{"compound": "junction between In0.0625Al0.0625Ga0.875Sb and AlAsSb (Sb fraction 0.75) on GaSb(110)", "method": "ML-HSE06 + SOC", "remark": "this method failed a lab check", "valence band discontinuity ΔEv (positive if higher in In0.0625Al0.0625Ga0.875Sb) [eV]": 0.6}